Machine-learning estimates for known or invented materials (not simulated directly)

When Hf₂Cr₃Ru (P6₃/mmc, no. 194) is calculated with ML-r2SCAN meta-GGA, the bulk modulus B is 131 GPa.
When K2AgTe5PdAu (P-6m2) is calculated with ML-r2SCAN+rVV10, the bulk modulus B is 35.5 GPa.
We ran ML-r2SCAN meta-GGA on BaBC₅ (P2₁, no. 4) and found that its bulk modulus B is 115 GPa.
We ran ML-r2SCAN meta-GGA on HfMg₂SnO₆ (P2₁, no. 4) and found that its bulk modulus B is 172 GPa.